Task: estimate the ML-r2SCAN+U result for F18 Mg3 Sn2 V1 (P1).
Answer: bulk modulus B 30.5 GPa

Task: estimate the ML-r²SCAN result for Ga3 Ru2 Y3 (F222).
Answer: bulk modulus B 95 GPa